All results below come from a machine-learned surrogate that estimates what the named method would give; none is a calculation or measurement. Some random noise has been added.

As for the Mo3Ge/Si(110) interface with the Zr_i defect (remark: an idealized interface), the dopant segregation energy with surrogate r2SCAN comes out at -2.8 eV.
When a vacancy with three Se and one Bi on neighbouring lattice sites in Ge (Fd-3m) is treated with surrogate HSE06, the vacancy-dopant cluster binding energy (amount by which the neutral cluster lies below all its isolated neutral parts) is 8.1 eV.
Turning to an interstitial Cu atom held at a vacant site bordered by three Te in substitutional positions in Si (remark: all defects neutral), the surrogate HSE06 binding energy of the added interstitial amounts to about 2.0 eV.
In the surrogate HSE06 description of an empty Mo lattice site in the first coordination shell of the Be-on-Te substitution in monolayer MoTe2, the pair binding energy (neutral charge states, negative if unbound) is 2.38 eV.
Next is Os(0001) on Al2O3(0001) (corundum structure) with 8.9 atoms/nm² of F where the two meet (remark: not checked against measurements), where surrogate r2SCAN puts the relaxed work of separation (impurity left on the energetically preferred surface) at 1.0 J/m2.
For the defect-defect binding energy for the C interstitial and Sr on the Ge sublattice in adjacent positions in the SiGe, ordered as zinc blende (the real alloy is random) lattice (remark: all defects neutral), the surrogate HSE06 value is 1.9 eV.
With surrogate HSE06, the pair binding energy for substitutional Ga adjacent to Se on the Ge sublattice in germanium (remark: all defects neutral) is 1.9 eV.
At the surrogate r2SCAN+rVV10 level, the relaxed work of adhesion for the interface between Pt(001) and paratellurite-type TeO2(101) containing 4.6e14 C atoms per square centimetre (remark: this method failed a lab check: a work of adhesion's change between two substrates) is about 0.9 J/m2.
Method: surrogate r2SCAN; property: best-site segregation energy (interface minus semiconductor interior); structure: Sn on the Si sublattice at the buried interface of HfOs (relaxed from COD 1523505)-covered Si(110) (remark: an idealized interface); value: -0.5 eV.
This section concerns a defect pair in wurtzite ZnO with Bi substituting for Zn next to substitutional Si on the Zn site, whose binding energy (neutral pair relative to its separate neutral parts, positive if bound) in surrogate HSE06 is about 0.7 eV.
